{"compound": "barium scandium hafnium oxide Ba4Sc2Hf2O11", "space_group": "C2, no. 5", "system": "at 300 K", "method": "ML-DFT (r2SCAN)", "isotopically pure lattice thermal conductivity [W/(m K)]": 2.9}
{"compound": "CaCdIn4Se8", "space_group": "P312", "method": "ML-DFT (r2SCAN)", "mean lattice thermal conductivity with one isotope of each element at 300 K by the Boltzmann equation in r2SCAN [W/(m K)]": 1.5}
{"compound": "lanthanum aluminum oxide LaAlO3", "space_group": "P-1, no. 2", "system": "at 300 K", "method": "ML-DFT (r2SCAN)", "isotopically pure lattice thermal conductivity [W/(m K)]": 2.6}
{"compound": "Mg2CdZn2Te5", "space_group": "C2", "system": "temperature: 300", "method": "ML-DFT (r2SCAN)", "mean lattice thermal conductivity with one isotope of each element at 300 K by the Boltzmann equation in r2SCAN [W/(m K)]": 6}
{"compound": "SrCaTeSe", "space_group": "Pnma, no. 62", "method": "ML-r2SCAN+rVV10", "mean lattice thermal conductivity with one isotope of each element at 300 K by the Boltzmann equation in r2SCAN [W/(m K)]": 4}
{"compound": "Tl2Bi2Mo5As6O34", "space_group": "P-1, no. 2", "method": "ML-DFT (r2SCAN)", "mean lattice thermal conductivity with one isotope of each element at 300 K by the Boltzmann equation in r2SCAN [W/(m K)]": 0.8}
{"compound": "BaLaAgTe2Se", "space_group": "Cmcm, no. 63", "system": "at 300 K", "method": "ML-r2SCAN+rVV10", "isotopically pure lattice thermal conductivity [W/(m K)]": 1.7}
{"compound": "BiCd2SbO6", "space_group": "R3, no. 146", "system": "at 300 K", "method": "ML-DFT (r2SCAN)", "isotopically pure lattice thermal conductivity [W/(m K)]": 2.6}
{"compound": "strontium aluminum telluride Sr2Al2Te5", "space_group": "Pbca, no. 61", "system": "at 300 K", "method": "ML-DFT (r2SCAN)", "isotopically pure lattice thermal conductivity [W/(m K)]": 0.7}
{"compound": "YDyO2S", "space_group": "Cc, no. 9", "system": "at 300 K", "method": "ML-DFT (r2SCAN)", "isotopically pure lattice thermal conductivity [W/(m K)]": 10}
{"compound": "Sr2SI2", "space_group": "R-3m, no. 166", "method": "ML-r2SCAN+rVV10", "mean lattice thermal conductivity with one isotope of each element at 300 K by the Boltzmann equation in r2SCAN [W/(m K)]": 2.1}
{"compound": "strontium magnesium gallium phosphide Sr2MgGa2P4", "space_group": "C2/m, no. 12", "system": "at 300 K", "method": "ML-DFT (r2SCAN)", "isotopically pure lattice thermal conductivity [W/(m K)]": 2.0}
{"compound": "K2Nb3TlW3O18", "space_group": "P-1", "system": "at 300 K", "method": "ML-DFT (r2SCAN)", "isotopically pure lattice thermal conductivity [W/(m K)]": 1.0}
{"compound": "ScSbSe3", "space_group": "Pnma, no. 62", "method": "ML-r2SCAN+rVV10", "mean lattice thermal conductivity with one isotope of each element at 300 K by the Boltzmann equation in r2SCAN [W/(m K)]": 2.0}
{"compound": "Ca6SiO8", "space_group": "Fm-3m, no. 225", "method": "ML-DFT (r2SCAN)", "mean lattice thermal conductivity with one isotope of each element at 300 K by the Boltzmann equation in r2SCAN [W/(m K)]": 8}
{"compound": "Mg31NbC48", "space_group": "Cm", "system": "temperature: 300", "method": "ML-DFT (r2SCAN)", "mean lattice thermal conductivity with one isotope of each element at 300 K by the Boltzmann equation in r2SCAN [W/(m K)]": 10}